Estimates for ideal, clean interfaces

According to surrogate r2SCAN+rVV10, LiBr(110) (Fm-3m) deposited on Si(111) (Fd-3m) has a work of interfacial separation of 0.66 J m⁻².
According to surrogate r2SCAN+rVV10, TiSi2(010) (Fddd) deposited on YPd3(111) (Pm-3m) has a work of interfacial separation of 3.11 J m⁻².
At the surrogate r2SCAN+rVV10 level, NbB(001) (Cmcm) deposited on Li(111) (Im-3m) shows a work of interfacial separation of 2.32 J m⁻².
According to surrogate r2SCAN+rVV10, F-43m GaP(100) on R-3m CaCN2(01-12) has a work of interfacial separation of 0.76 J m⁻².
According to surrogate r2SCAN+rVV10, KTbS2(10-14) (R-3m) deposited on CuAlTe2(110) (I-42d) has a work of interfacial separation of 0.49 J m⁻².
According to surrogate r2SCAN+rVV10, Ti2AlC(0001) (P6_3/mmc) deposited on KYS2(10-11) (R-3m) (remark: this method failed a lab check: work of separation) has a work of interfacial separation of 1.5 J m⁻².
According to surrogate r2SCAN+rVV10, Pnma PtSi(101) on R-3m KErTe2(10-14) (remark: this method failed a lab check: work of separation) has a work of interfacial separation of 1.03 J m⁻².
According to surrogate r2SCAN+rVV10, Pm-3m NbO(100) on Fm-3m GdSb(100) has a work of interfacial separation of 2.99 J m⁻².
According to surrogate r2SCAN+rVV10, Na2Te(111) (Fm-3m) deposited on Ba3V2O8(0001) (R-3m) has a work of interfacial separation of 0.62 J m⁻².
At the surrogate r2SCAN+rVV10 level, Co(0001) (P6_3/mmc) deposited on TaB2(10-11) (P6/mmm) shows a work of interfacial separation of 4.25 J m⁻².
According to surrogate r2SCAN+rVV10, MnIr(112) (P4/mmm) deposited on TaC(100) (Fm-3m) has a work of interfacial separation of 2.89 J m⁻².
According to surrogate r2SCAN+rVV10, AgMg(110) on MoO2(100) (tugarinovite structure) (remark: this method has passed no lab check, and failed one on pairs that react) has a work of separation (WoS) of 1.75 J m⁻².
At the surrogate r2SCAN+rVV10 level, Cu(110) (Fm-3m) deposited on PbF2(111) (Fm-3m) (remark: this method failed a lab check: work of separation) shows a work of interfacial separation of 0.86 J m⁻².
At the surrogate r2SCAN+rVV10 level, I4/mmm Pa(101) on Pnma HfSi(210) shows a work of interfacial separation of 3.07 J m⁻².
At the surrogate r2SCAN+rVV10 level, Pm-3m LaMg(110) on Ia-3 Gd2O3(110) (remark: this method failed a lab check: work of separation) shows a work of interfacial separation of 2.1 J m⁻².
At the surrogate r2SCAN+rVV10 level, Ti2N(110) (P4_2/mnm) deposited on Mo3Ge(111) (Pm-3n) shows a work of interfacial separation of 4.72 J m⁻².
At the surrogate r2SCAN+rVV10 level, Pm-3m BaMoO3(110) on P6/mmm VB2(10-11) shows a work of interfacial separation of 1.63 J m⁻².
At the surrogate r2SCAN+rVV10 level, C2/m CuAl(10-1) on Pnma SrCaSi(001) (remark: this method failed a lab check: work of separation) shows a work of interfacial separation of 1.85 J m⁻².
At the surrogate r2SCAN+rVV10 level, F-43m YNiBi(110) on F-43m CuCl(110) shows a work of interfacial separation of 1.22 J m⁻².
At the surrogate r2SCAN+rVV10 level, Pt2B(0001) (P6_3/mmc) deposited on Cu3Au(111) (Pm-3m) shows a work of interfacial separation of 3.74 J m⁻².
At the surrogate r2SCAN+rVV10 level, I4/mcm W5Si3(100) on I4/mcm V5Si3(110) shows a work of interfacial separation of 3.59 J m⁻².
According to surrogate r2SCAN+rVV10, P63/mmc PdTe(10-10) on Pnma CaZrO3(100) (remark: this method failed a lab check: work of separation) has a work of interfacial separation of 0.64 J m⁻².
According to surrogate r2SCAN+rVV10, Fe(100) (Im-3m) deposited on SrHg(111) (Pm-3m) has a work of interfacial separation of 1.87 J m⁻².
At the surrogate r2SCAN+rVV10 level, Im-3m V(100) on R-3m PtCoO2(11-20) shows a work of interfacial separation of 4.6 J m⁻².